Estimates for ideal, clean interfaces

We ran ML-estimated r²SCAN+rVV10 on a film of Pnma SrSnO$_3$(010) on Pm-3m Mg$_3$NF$_3$(100) and found that its work of separation is 3.23 J/m².

When Pna21 ZnGeN2(010) on F-43m CdSe(110) is calculated with ML-estimated r²SCAN+rVV10, the work of separation is 0.69 J/m².

When Fm-3m NbN(100) on R-3m NaYS2(10-14) is calculated with ML-estimated r²SCAN+rVV10 (remark: this method failed a lab check: work of separation), the work of separation is 0.83 J/m².

We ran ML-estimated r²SCAN+rVV10 on Al(001) deposited on ZnO(11−20) (wurtzite type) (remark: this method failed a lab check: a work of adhesion's change between two substrates) and found that its work of separation is 1.88 J/m².